Surrogate-model predictions

{"compound": "BaCeO3(010)/Sr2ZnN2(001) junction", "method": "ML-predicted r2SCAN+rVV10", "separation work [J/m2]": 0.89}
{"compound": "ZrSe3(101)/CaNb2O4(100) junction", "method": "ML-predicted r2SCAN+rVV10", "separation work [J/m2]": 1.43}
{"compound": "Pm-3m Ca3PN(110) on I4/mcm TlInTe2(110)", "method": "ML-predicted r2SCAN+rVV10", "separation work [J/m2]": 0.85}
{"compound": "CuAl2(101)/WSe2(0001) junction", "method": "ML-predicted r2SCAN+rVV10", "remark": "this method failed a lab check: work of separation", "separation work [J/m2]": 0.37}
{"compound": "BaSi2O5(100)/Ba2Bi2O5(100) junction", "method": "ML-predicted r2SCAN+rVV10", "separation work [J/m2]": 0.52}
{"compound": "HfSi(210)/A15 W(100) junction", "method": "ML-predicted r2SCAN+rVV10", "separation work [J/m2]": 4.75}
{"compound": "rhombohedral Al2O3(01-12)/Ca3BiN(100) junction", "method": "ML-predicted r2SCAN+rVV10", "separation work [J/m2]": 1.62}
{"compound": "Pm-3m AuZn(110) on C2/m SrBi2O4(100)", "method": "ML-predicted r2SCAN+rVV10", "remark": "this method failed a lab check: work of separation", "separation work [J/m2]": 0.72}
{"compound": "InGaO3(11-20)/BaZnO2(01-12) junction", "method": "ML-predicted r2SCAN+rVV10", "separation work [J/m2]": 1.82}
{"compound": "YZn(110)/Dy2O3(110) junction", "method": "ML-predicted r2SCAN+rVV10", "remark": "this method failed a lab check: work of separation", "separation work [J/m2]": 1.81}
{"compound": "HoTl(110)/TmAu(110) junction", "method": "ML-predicted r2SCAN+rVV10", "separation work [J/m2]": 1.94}
{"compound": "InBi(001)/Ag(110) junction", "method": "ML-predicted r2SCAN+rVV10", "separation work [J/m2]": 1.07}